Estimates, from a fitted model

For each compound: ML-estimated C_33 [GPa]; ML-estimated volume per atom [Å³]
Mg0.98Mn0.02O2Rb2 | 70 19.55
Ga6MoO12 | 290 11.23
BaAu2S4 | 77 24.2
K2Li2Tl2Se2O11 | 81 14.29
Zn3Cu10Ge8 | 173 14.74
In2Mo2As2Se11S | 42.8 25.7
CuHF | 86 9.81
InAsSe4 | 37.8 27.6